Machine-learning estimates, not calculations

{"formula": "film of PdTe(10-11) on Cs2Se3(110)", "xc": "estimated r²SCAN+rVV10", "remark": "this method failed a lab check: work of separation", "W_sep [J m⁻²]": 0.6}
{"formula": "Fm-3m CaF2(111) on P-3m1 Nd2O3(0001)", "xc": "estimated r²SCAN+rVV10", "W_sep [J m⁻²]": 1.4}
{"formula": "film of ZrTe2(0001) on AuZn(111)", "xc": "estimated r²SCAN+rVV10", "W_sep [J m⁻²]": 0.8}
{"formula": "film of TaVO5(100) on SrMg2As2(10-11)", "xc": "estimated r²SCAN+rVV10", "W_sep [J m⁻²]": 0.6}
{"formula": "film of YB2(10-11) on NaTmS2(0001)", "xc": "estimated r²SCAN+rVV10", "remark": "this method failed a lab check: work of separation", "W_sep [J m⁻²]": 0.9}
{"formula": "film of Nb2C(201) on Er(0001)", "xc": "estimated r²SCAN+rVV10", "W_sep [J m⁻²]": 3.7}
{"formula": "film of PtSi(011) on SrMoO4(001)", "xc": "estimated r²SCAN+rVV10", "remark": "this method failed a lab check: work of separation", "W_sep [J m⁻²]": 0.9}
{"formula": "film of MoSe2(0001) on TlInS2(0001)", "xc": "estimated r²SCAN+rVV10", "W_sep [J m⁻²]": 0.2}
{"formula": "film of Zr3Ge(100) on AgLaOS(001)", "xc": "estimated r²SCAN+rVV10", "remark": "this method failed a lab check: work of separation", "W_sep [J m⁻²]": 3.1}
{"formula": "film of ZrCoBi(100) on ZnTe(110)", "xc": "estimated r²SCAN+rVV10", "W_sep [J m⁻²]": 1}
{"formula": "film of VIr3(100) on Y4C5(100)", "xc": "estimated r²SCAN+rVV10", "W_sep [J m⁻²]": 2.9}
{"formula": "film of NbSi2(0001) on Co2FeAl(100)", "xc": "estimated r²SCAN+rVV10", "W_sep [J m⁻²]": 4.5}
{"formula": "film of NaCl(110) on CrSi2(10-10)", "xc": "estimated r²SCAN+rVV10", "W_sep [J m⁻²]": 0.7}
{"formula": "Fm-3m Cu(100) on P-4m2 InGaSb2(001) [zincblende (100)]", "xc": "estimated r²SCAN+rVV10", "remark": "this method failed a lab check: work of separation", "W_sep [J m⁻²]": 1.7}
{"formula": "Cmcm TaB(001) on I4/mcm TiSb2(101)", "xc": "estimated r²SCAN+rVV10", "W_sep [J m⁻²]": 3}
{"formula": "film of NaF(100) on BaCO3(001)", "xc": "estimated r²SCAN+rVV10", "W_sep [J m⁻²]": 0.4}
{"formula": "film of tetragonal ZrO2(100) on cubic ZnS(110)", "xc": "estimated r²SCAN+rVV10", "W_sep [J m⁻²]": 0.7}
{"formula": "film of BiOBr(001) on MgAl2O4(100)", "xc": "estimated r²SCAN+rVV10", "W_sep [J m⁻²]": 0.7}
{"formula": "film of SnF3(100) on Ba2PdF6(100)", "xc": "estimated r²SCAN+rVV10", "W_sep [J m⁻²]": 1.1}
{"formula": "film of VTc(111) on SrSe(100)", "xc": "estimated r²SCAN+rVV10", "remark": "this method failed a lab check: work of separation", "W_sep [J m⁻²]": 1.3}
{"formula": "film of PtTe(0001) on Ir(110)", "xc": "estimated r²SCAN+rVV10", "W_sep [J m⁻²]": 2.4}
{"formula": "film of LaH2(111) on Mo2C(101)", "xc": "estimated r²SCAN+rVV10", "W_sep [J m⁻²]": 2.6}
{"formula": "film of CrB(111) on KBr(100)", "xc": "estimated r²SCAN+rVV10", "remark": "this method failed a lab check: work of separation", "W_sep [J m⁻²]": 0.4}
{"formula": "P4/nmm ZrS(001) on P42/mnm MgSb2O6(001)", "xc": "estimated r²SCAN+rVV10", "remark": "this method failed a lab check: work of separation", "W_sep [J m⁻²]": 3.4}
{"formula": "film of TaO2(101) on La4Ti3O12(0001)", "xc": "estimated r²SCAN+rVV10", "remark": "this method failed a lab check: work of separation", "W_sep [J m⁻²]": 1.4}
{"formula": "P-4m2 AlGaAs2(100) [zincblende (110)] on Pbcm CaNb2O4(100)", "xc": "estimated r²SCAN+rVV10", "W_sep [J m⁻²]": 1}
{"formula": "Pt3Sn(111)/OsB2(110)", "xc": "estimated r²SCAN+rVV10", "remark": "this method has passed no lab check, and failed one on pairs that react", "W_sep [J m⁻²]": 3.3}
{"formula": "Pm-3m CoGa(111) on P42/mnm RuO2(101)", "xc": "estimated r²SCAN+rVV10", "W_sep [J m⁻²]": 2.8}
{"formula": "film of Ir(111) on Ca3SiO(100)", "xc": "estimated r²SCAN+rVV10", "remark": "this method failed a lab check: work of separation", "W_sep [J m⁻²]": 2}
{"formula": "film of LiAlSi(100) on LaOCl(001)", "xc": "estimated r²SCAN+rVV10", "W_sep [J m⁻²]": 0.8}
{"formula": "Im-3m Li(110) on P63/mmc ScAl3C3(0001)", "xc": "estimated r²SCAN+rVV10", "remark": "this method failed a lab check: work of separation", "W_sep [J m⁻²]": 1.8}
{"formula": "film of LaPb3(100) on ferroelectric orthorhombic ZrO2(100)", "xc": "estimated r²SCAN+rVV10", "remark": "this method failed a lab check: work of separation", "W_sep [J m⁻²]": 1.3}